1. nickel orthotellurate in Ia3̄, #206, at a temperature of 300 K: ML-r2SCAN+U isotopically pure lattice thermal conductivity 10.9 W/(m K)
2. Sn₂Cd₂NP₃ in P4₂/mcm, #132: ML-r²SCAN mean lattice thermal conductivity with one isotope of each element at 300 K by the Boltzmann equation in r2SCAN 10.9 W/(m K)
3. W2Al2Se3S in C2, at 300 K: ML-r2SCAN+rVV10 isotopically pure lattice thermal conductivity 16.0 W/(m K)
4. ZnLi₂Te₂ in Ibam, #72: ML-r2SCAN+rVV10 mean lattice thermal conductivity with one isotope of each element at 300 K by the Boltzmann equation in r2SCAN 1.91 W/(m K)
5. Se3S in Pmn21, at 300 K: ML-r2SCAN+rVV10 isotopically pure lattice thermal conductivity 1.00 W/(m K)
6. Au₄InGaCs₄ in Pnma, #62, temperature: 300: ML-r²SCAN mean lattice thermal conductivity with one isotope of each element at 300 K by the Boltzmann equation in r2SCAN 0.264 W/(m K)
7. Cs₅Sb₅Te₅S₁₂O₁₈ in P6̄2m, #189: ML-r2SCAN+rVV10 mean lattice thermal conductivity with one isotope of each element at 300 K by the Boltzmann equation in r2SCAN 0.62 W/(m K)
8. scandium disilicate in P2₁/c, #14, at a temperature of 300 K: ML-r²SCAN isotopically pure lattice thermal conductivity 8.2 W/(m K)
9. KTh2IrPb4S10 in P1: ML-r²SCAN mean lattice thermal conductivity with one isotope of each element at 300 K by the Boltzmann equation in r2SCAN 0.59 W/(m K)
10. CrCd₃O₆ in P1̄, #2, at a temperature of 300 K: ML-r²SCAN isotopically pure lattice thermal conductivity 1.42 W/(m K)
11. NbHfAlO₆ in P4₂nm, #102, at a temperature of 300 K: ML-r²SCAN isotopically pure lattice thermal conductivity 6.5 W/(m K)
12. Ir2Sb2TeS in P21, at 300 K: ML-r2SCAN+rVV10 isotopically pure lattice thermal conductivity 17.1 W/(m K)